Machine-learning estimates, not calculations

Within ML-HSE06, the Li_Hf-Cu_i pair in monoclinic HfO2 in P21/c (remark: shallow levels aren't counted) is found to have a thermodynamic +1/0 level above the valence band of 0.85 eV.